Machine-learning estimates, not calculations

Calculations on B on C's site next to Bi on Si's site in 3C-SiC with estimated HSE06 yield a binding energy (positive if they attract) (Fermi level at mid-gap) of 1.03 eV.
Calculations on the Fe_In-Sn_In pair in bixbyite In2O3 (Ia-3) with surrogate HSE06 yield a binding energy (positive if they attract) (Fe_In(-1) + Sn_In(+1) → Fe_In–Sn_In(0)) of 0.36 eV.
With ML-HSE06, we obtain for the Nb_In-Se_P pair in zinc-blende InP a complex binding energy for total charge +2 of -0.27 eV.
With surrogate HSE06, we obtain for one Fe atom in place of a host Zr atom directly beside the Sc-on-Zr substitution in monoclinic ZrO2 a binding energy when E_F lies at the conduction band's bottom of -0.3 eV.
Calculations on a complex of a Ga_Zn substitution and N at a Te site in sphalerite ZnTe with surrogate HSE06 yield a binding energy with the Fermi level at the conduction band's bottom of 0.26 eV.
Calculations on Si on Ga's site next to interstitial Ni in hexagonal GaN with surrogate HSE06 yield a neutral-state association energy of 0.05 eV.
With ML-estimated HSE06, we obtain for the P_Ge-Cu_i pair in germanium a complex binding energy with E_F at the conduction band's bottom of 0.12 eV.
Calculations on Sb at a Si site next to Zr replacing a Si atom in silicon with ML-estimated HSE06 yield a binding energy (positive if they attract) (Fermi level at the conduction band's bottom) of 0.12 eV.
With ML-estimated HSE06, we obtain for substitutional Sc on the Si site as a nearest neighbour of As on the Si sublattice in α-quartz SiO2 (P3221) a Fermi-level-dependent binding energy at the valence band's top of 0.28 eV.
With ML-estimated HSE06, we obtain for Ca at a Hf site paired with Te substituting for O in Hf0.5Zr0.5O2 in hafnia's polar orthorhombic form, with Hf and Zr in alternate (001) planes a complex binding energy for total charge -2 of 0.39 eV.
With ML-estimated HSE06, we obtain for Ni at an interstitial site paired with the Na_Zn substitutional defect at nearest-neighbour distance in wurtzite ZnO (P63mc) a binding energy with the Fermi level at mid-gap of 1.21 eV.
Calculations on Be replacing a B atom next to interstitial N in zinc-blende BAs with ML-estimated HSE06 yield a fixed-charge binding energy (q = -2) of -0.35 eV.